Ac₂SnTe (Cmcm)
functional: ML-r²SCAN
predicted bandgap energy: 0.0 eV

melt-quenched amorphous Ga₂GeS₇
functional: an ML model of a learned potential
mass density ρm: 2.7 g/cm³